To the reader: each result here is what a machine-learned model estimates the named functional would give, not a calculation or measurement. Some random noise has been added.

Density functional theory with estimated HSE06 puts the binding energy (cost of moving the two defects far apart, all species neutral) for Pd at an interstitial site and Mg substituting for Si side by side in silicon at about 1.7 eV.
Going by estimated HSE06, the binding energy for Cr on the La sublattice and the Ag interstitial on neighbouring sites in hexagonal La2O3 (remark: all defects neutral) should be 1.94 eV.
Estimated HSE06 puts the complex binding energy (sum of the two neutral formation energies minus that of the neutral pair) for the 1NN complex of interstitial N with B at an interstitial site in SiGe (F-43m) at 3.2 eV.
Method: estimated HSE06; property: defect binding energy (pair and separate parts all uncharged, positive means bound); structure: the first-neighbour pair formed by substitutional S and a substitutional Na atom in C; value: 5.5 eV.
If estimated r2SCAN is used for a substitutional Mg atom sitting between the BaGe (relaxed from COD 2311050) film and the Si(001) surface (remark: an idealized interface), the resulting segregation energy per dopant atom is about -2.0 eV.
Going by estimated HSE06, the neutral-pair binding energy (positive when the pair is more stable than its separate neutral parts) for Bi at a site normally held by Ge in the first coordination shell of Bi substituting for O in rutile GeO2 should be 3.2 eV.
For V3Pd on Si(111) with a single Ga atom replacing Si at the interface (remark: an idealized interface), the estimated r2SCAN segregation energy (negative when the best interface site is more stable than a site inside the semiconductor) is about -0.80 eV.
The estimated HSE06 functional places the binding energy (neutral pair relative to its separate neutral parts, positive if bound) for the first-neighbour pair formed by Si at a site normally held by S and Cu substituting for W in monolayer WS2 at 1.68 eV.
The relaxed separation energy per unit area that estimated r2SCAN+rVV10 assigns to the TiN(001)-on-WC-ended ζ-Fe2N-type W2C(110) interface carrying H at 0.11 monolayer coverage (remark: this method has passed no lab check, and failed one on pairs that react) is 2.4 J/m2.
If you need the relaxed work of separation (cost per unit area of detaching the film, with the impurity on the more favourable face) for NiAl(110) on Co2Si-type Ni2Si(210) with 9.7 atoms of B per square nanometre where the two meet (remark: this method has passed no lab check, and failed one on pairs that react), estimated r2SCAN+rVV10 gives about 3.0 J/m2.
Question: For the Hf-on-Al substitution and an interstitial Ta atom side by side in zinc-blende AlAs, what is the binding energy (neutral pair relative to its separate neutral parts, positive if bound) in estimated HSE06? Answer: 1.26 eV.
In the case of the nearest-neighbour pair of Cu occupying one Zr site and C occupying one O site in HfZrO4, the neutral complex binding energy from estimated HSE06 is 3.2 eV.
What does estimated HSE06 give for the pairing energy (isolated neutral defects minus neutral pair, positive if bound) of a pair of adjacent defects in bixbyite In2O3 comprising substitutional Se on the O site and F on the O sublattice? 0.2 eV.
Evaluating the complex binding energy (sum of the two neutral formation energies minus that of the neutral pair) for the first-neighbour pair formed by a single Co interstitial and one Au atom in an interstitial position in silicon with estimated HSE06 gives 0.94 eV.
The binding energy for Be substituting for Ge immediately neighbouring one Au atom in place of a host Ge atom in Ge (remark: all defects neutral), according to estimated HSE06, is 0.5 eV.
Using estimated HSE06, we find that the binding energy (cost of moving the two defects far apart, all species neutral) for the Hf_i defect adjacent to Fe on the Si sublattice in Si (Fd-3m) is about 2.1 eV.
Next is one Au atom in an interstitial position and a vacancy on the La sublattice side by side in La2O3, where estimated HSE06 puts the defect binding energy (pair and separate parts all uncharged, positive means bound) at about 4.1 eV.
